amorphous Hf90Pb10 oxide by ML-DFT-r2SCAN (remark: a learned potential made the glass) => εs 19.8
rhombohedral Ac2ZnGeO6 (R-3), V_O⁰ defect, O-rich by ML-DFT-r2SCAN => formation energy 5.28 eV
Ba2NiZnO2Se2 (P3m1), Ni migration by the vacancy mechanism, path: the easiest by ML-r²SCAN on a learned potential's paths => migration energy 1.25 eV
β-Al0.25In0.25Ga1.5O3/β-Ga0.75Al1.25O3 heterojunction (substrate: β-In0.5Ga1.5O3(001)) by an ML model of a dielectric-dependent hybrid + SOC (remark: this method failed a lab check) => conduction band offset (β-Al1.25Ga0.75O3 relative to β-Al0.25In0.25Ga1.5O3) 0.92 eV